* ZrNi3 on ZnO(000-1): ML-r²SCAN areal energy density of the interface -1.3 J m⁻²
* RhGa/ZnTe(110) interface: ML-r²SCAN areal energy density of the interface 1.1 J m⁻²